Estimates for ideal, clean interfaces

Compound; Functional; Separation work [J m⁻²]
tetragonal Ti₄O₅ (100) grown on tetragonal NbP (101); surrogate r2SCAN+rVV10; 2.6
cubic YPt₃ (110) grown on hexagonal AlB₂ (101̄1); surrogate r2SCAN+rVV10; 4.1
Pbcn W2C(101) on I4/mmm ZrH2(101); surrogate r2SCAN+rVV10; 3.2
rutile-type CoF₂ (100) grown on trigonal Tm₂O₂S (0001); surrogate r2SCAN+rVV10; 1